These calculated values have been blurred a little, so none is exact

We ran approximate HSE06 on the gallium-hydrogen pair (Ga_Mg–Hᵢ) in magnesium oxide (MgO) and found that its transition level below conduction band (+2/0) is 2.73 eV.
We ran approximate HSE06 on the sulfur-vacancy pair (SO–VGa) in monoclinic gallium oxide (remark: S_O–v_Ga can rearrange into a lower defect) and found that its transition level below conduction band (-1/-3) is 1.56 eV.
When the sulfur-sulfur pair (SC–SC) in cubic diamond (carbon) is calculated with approximate HSE06, the transition level below conduction band (0/-1) is 0.93 eV.